Surrogate-model predictions

Compound & Space group & System & Theory & Result \\
\hline
beta-gallium oxide & No. 12 & Cu-Li pair (Cu_{i}–Li_{i}) & surrogate HSE06 & binding energy (positive if they attract) (Fermi level at the host's own trapped hole's level) -0.56 eV \\
beta-Si3N4 & P63/m & vacancy of N next to interstitial K & estimated HSE06 & binding energy (positive if they attract) (v_N(-2) + K_i(+1) → v_N–K_i(-1)) 3.16 eV \\
HfZrO4 & Pc & La on Zr's site next to Ti on Zr's site, an ordered alloy & ML-HSE06 & binding energy (positive if they attract) (La_Zr(0) + Ti_Zr(+1) → La_Zr–Ti_Zr(+1)) 0.44 eV \\
monoclinic hafnium oxide & No. 14 & I-I pair (I_{O}–I_{O}) & ML-predicted HSE06 & binding energy (positive if they attract) (I_O(-1) + I_O(+1) → I_O–I_O(0)) 1.16 eV \\